Values estimated by a neural network for real and hypothetical materials.

Ge–Si–Se glass (54 at.% Ge, 10 at.% Si and 36 at.% Se) was studied in ML-r2SCAN+rVV10 (remark: a learned potential made the glass), where its material density equals 4.63 g/cm^3.
Within ML-r2SCAN+rVV10 with HSE06 band edges, monolayer HfS2 on CoSi2(111) (remark: this method failed a lab check) is found to have an electron Schottky barrier of 0.37 eV.
Within ML-RPBE, the (110) surface of cubic GdAl [#221] is found to have a DFT (RPBE) adsorption energy for N* of -1.54 eV.
The (001) surface of tetragonal Cs3Zr3Sc6Mn2Te9 [#119] was studied in ML-r2SCAN+rVV10, where its surface energy equals 0.28 J/m^2.
ZnS0.25Se0.375Te0.375/In0.5625Ga0.4375As on MgS0.5Te0.5(110) was studied in ML-HSE06 with spin–orbit coupling (remark: this method failed a lab check), where its VBO (first layer relative to the second layer) equals -0.45 eV.
orthorhombic Ti4V3Ni [#47] was studied in ML-r²SCAN, where its ωp equals 2.65 eV.
Within ML-r2SCAN+D3, As–Se–S glass (37 at.% As, 40 at.% Se and 23 at.% S) (remark: a learned potential made the glass) is found to have an energy of formation (E_form) of -0.02 eV/atom.
cubic La9Si15Sn3Rh4F [#204] was studied in ML-r²SCAN, where its ωp equals 1.94 eV.
Within ML-r2SCAN with HSE06 band edges, the ErAu/Si(110) metal-semiconductor junction, with Ge segregated at the interface (remark: this method failed a lab check; 4f levels left out) is found to have an electron Schottky barrier of 0.45 eV.
Within ML-r²SCAN, orthorhombic YZr2Rh [#71] is found to have an ωp of 4.16 eV.
The (113) surface of Sr2AgZn7 [Amm2] was studied in ML-RPBE, where its surface energy equals 0.62 J/m^2.
monoclinic VAg6PO8 [#5] was studied in ML-HSE06, where its estimated Eg equals 1.51 eV.
Nb3Sb on Ge(110) was studied in ML-r2SCAN with HSE06 band edges (remark: this method failed a lab check), where its electron Schottky barrier equals 0.53 eV.
hexagonal Li26AgAs9 [#193] was studied in ML-r2SCAN+rVV10, quasi-harmonic to first order, where its r2SCAN-calculated average linear thermal expansivity at T = 300 K equals 24.5 ×10⁻⁶ K⁻¹.
The (010) surface of monoclinic ordered Mg0.625Cd0.375S [#8] (from the bulk band edges) was studied in ML-HSE06, where its VBM depth below vacuum equals 7.00 eV.
Within ML-r²SCAN, trigonal CaMg2AsP [#156] is found to have a low-frequency dielectric constant of 13.6.
hexagonal Ba2CuN2 [#194] was studied in ML-r²SCAN, where its bulk resistivity at room temperature equals 101 μΩ-cm.
Within ML-HSE06 with spin–orbit coupling, In0.375Al0.375Ga0.25As/GaAs0.5625Sb0.4375 on In0.25Al0.75As(001) (remark: this method failed a lab check) is found to have a VBO (first layer relative to the second layer) of -0.63 eV.
InP(110)/CaF2(111) was studied in ML-r2SCAN+rVV10 with HSE06 band edges, where its VBO (film relative to the substrate) equals 4.96 eV.
Within an ML model of a dielectric-dependent hybrid with spin–orbit coupling, the β-Al0.75In0.25GaO3–β-(Al0.75Ga0.25)2O3 heterointerface, pseudomorphic on β-Al0.75Ga1.25O3(−201) (remark: this method failed a lab check) is found to have a VBO (first layer relative to the second layer) of 0.52 eV.
Within ML-r2SCAN+rVV10, Li2AgScCl6 [R3] is found to have an effective mass of a hole (m*h) of 4.5 mₑ.
Within ML-HSE06 with spin–orbit coupling, the InGaAs (56.25% In)–Al0.3125Ga0.6875As0.9375Sb0.0625 heterointerface, pseudomorphic on InP(110) (remark: this method failed a lab check) is found to have a VBO (first layer relative to the second layer) of -0.02 eV.
orthorhombic SrZnP2 [#62] was studied in ML-r²SCAN, where its ωp equals 0.94 eV.
Lu on amorphous Al2O3 with 2 O/nm² between them was studied in ML-r²SCAN (remark: a learned potential made the glass), where its work of adhesion Wad for rigid separation equals 4.45 J/m^2.